Rough figures, taken from calculations and perturbed at random

[approximate DFT-HSE06] monoclinic hafnium oxide (P21/c), pair made of hafnium-site yttrium and hafnium-site zirconium: (+1/0) charge transition level above the VBM = 0.39 eV